Predictions of a model fitted to DFT for known or invented materials (not simulated directly).

According to ML-DFT (r2SCAN), intermetallic CuCa2Al9 (R-3m) has a heat of formation of -0.2 eV atom⁻¹.

According to ML-DFT (PBEsol), the hafnium vanadium cobalt germanide Hf4VCoGe4 (Im-3) has a heat of formation of -0.6 eV atom⁻¹.

According to ML-DFT (r2SCAN), Sr3(BO3)P (P63/mmc) has a heat of formation of -2.6 eV atom⁻¹.

At the ML-DFT (r2SCAN) level, YRh(GaO3)2 (P2/c) shows a heat of formation of -2.2 eV atom⁻¹.